We used a machine-learned model to estimate what the named method would give for every value below; these are not calculations or measurements. Some random noise has been added.

Surrogate HSE06 puts the binding energy (neutral defects, energy released on pairing) for the S_Si–Se_Ge center in zinc-blende SiGe (ordered alloy) at 1.7 eV.
In this work, the capture energy (drop in energy on adding one neutral interstitial to the neutral cluster) for the defect in diamond cubic Si (Fd-3m, No. 227) made by adding interstitial C to a cluster of four Al substituted next to a vacancy at the surrogate HSE06 level is 4.8 eV.
Next is In on Si's site next to Zn on Ge's site in zinc-blende SiGe (F-43m, an ordered alloy), where surrogate HSE06 puts the binding energy (positive if they attract) (between neutral defects) at about 0.40 eV.
The entry for a single Bi2SiV defect in α-germanium records the surrogate HSE06 total binding energy (fully separated minus clustered, neutral charge states throughout) as about 2.7 eV.
Based on surrogate HSE06, the interstitial trapping energy (energy before capture minus energy after, neutral charge states throughout) for diamond-cubic Ge (Fd-3m, no. 227) containing interstitial S attached to a cluster of four Te substituted next to a vacancy is estimated at 0.8 eV.
Within surrogate HSE06, the binding energy (positive if they attract) (between neutral defects) for the chlorine-iron pair (Clᵢ–Feᵢ) in diamond-cubic Ge comes to 0.7 eV.
Within the surrogate HSE06 approximation, the stepwise interstitial binding energy for a single Na interstitial held at the AlV complex in diamond-cubic Ge (Fd-3m) (remark: all defects neutral) takes the value 1.6 eV.
Surrogate HSE06 E_b (neutral pair from neutral constituents, positive means attraction) for a defect pair of Mn incorporated on the Ge sublattice and Ru incorporated on the Si sublattice in zinc-blende SiGe (alloy with ordered site occupancy): 1.1 eV.
Q: What is the surrogate HSE06 overall binding energy for the vacancy-centred PBi3V cluster in α-Ge (remark: all defects neutral)? A: 6.27 eV.
The neutral-interstitial binding energy that surrogate HSE06 assigns to a single N2V defect in Si-I after capturing an interstitial Mo atom is about 2.21 eV.
For a system consisting of Co on Si's site next to interstitial Pt in diamond cubic Si (Fd-3m), the surrogate HSE06 E_bind (energy cost of separating the pair) for neutral pair from neutral constituents is 2.0 eV.
The surrogate HSE06 overall binding energy for a vacant site bordered by two S in substitutional positions in diamond cubic Si (remark: all defects neutral) is 5.7 eV.
The surrogate HSE06 functional places the incremental binding energy (separate cluster and interstitial minus the combined complex, all neutral) for diamond cubic Si (Fd-3m) containing a single B interstitial attached to a single Sn3V defect at 5.02 eV.
